These calculated values have been blurred a little, so none is exact

* cubic In2O3 (No. 206), migration of the molybdenum interstitial, bixbyite, 3+ charge state, unpaired electrons: 3: approximate HSE06 (remark: At the lowest form or the saddle a carrier is only weakly bound, and spreads over much of the supercell) 3D migration energy barrier Em 2.16 eV
* trigonal GeO2 (No. 152), migration of the copper interstitial, α-quartz, 2+ charge state, unpaired electrons: 1: approximate HSE06 migration energy along [0 0 1] 0.42 eV
* AlN (P63mc), H migration by the interstitial mechanism, wurtzite, charge -1: approximate r2SCAN migration energy along [0 0 1] 1.93 eV
* tetragonal TiO2 (No. 136), migration of the phosphorus interstitial, rutile, 5+ charge state: approximate HSE06 (remark: In r2SCAN a form with the displaced host atom further from the guest, or the host further rearranged, lies up to 0.5 eV below the lowest compact form) migration energy along [0 0 1] 0.78 eV
* orthorhombic HfO2 (No. 29), migration of the tin interstitial, polar orthorhombic, 4+ charge state: approximate r2SCAN (remark: r2SCAN's barrier changed by +0.41 eV from the smaller supercell to the larger, so it may not be converged in the cell's size) migration energy along [0 0 1] 2.67 eV
* WS2 (P63/mmc), La migration by the interstitial mechanism, bulk 2H, charge +3: approximate r2SCAN (remark: r2SCAN's barrier changed by -0.44 eV from the smaller supercell to the larger, so it may not be converged in the cell's size) ΔEm for migration in the (0 0 1) plane 1.76 eV
* cubic AlAs (No. 216), migration of the phosphorus interstitial, zinc-blende, 1- charge state: approximate HSE06 3D migration energy barrier Em 0.93 eV
* tetragonal HfSiO4 (No. 141), migration of the zinc interstitial, zircon-type, neutral charge state: approximate HSE06 migration energy along [0 0 1] 0.7 eV
* BAs (F-43m), Ga migration by the vacancy mechanism, zinc-blende, on B's site, paired with a vacancy of B, charge -3: approximate HSE06 (remark: The r2SCAN search in 216 sites also met a path whose top is at only about 3.4 eV) 3D migration energy barrier Em 3.77 eV
* cubic ZnSe (No. 216), diffusion of the N_Se-V_Se complex, zinc-blende, 1- charge state: approximate HSE06 3D migration energy barrier Em 3.28 eV
* hexagonal SiC (No. 186), diffusion of the O_Si-V_Si complex, 4H, neutral charge state, unpaired electrons: 2: approximate r2SCAN (remark: In r2SCAN the search met a form with two or more host atoms on other elements' sites, 5.6 eV under the path's top; The r2SCAN search in 96 sites also met a path whose top is at only about 6.6 eV; If the spin changes on the way, to 0 unpaired electrons, the barrier in r2SCAN could be as low as 5.44 eV; If the spin changes on the way, to 0 unpaired electrons, the barrier in HSE06 could be as low as 5.82 eV, or lower if opposite spins part; In r2SCAN, in the smaller cell, this record's own spin lies at only 6.23 eV at the highest saddle of the path with 0 unpaired electrons) ΔEm for migration in the (0 0 1) plane 7.23 eV
* hexagonal Si3N4 (No. 176), migration of the platinum interstitial, β-phase, neutral charge state: approximate r2SCAN migration energy along [0 0 1] 0.44 eV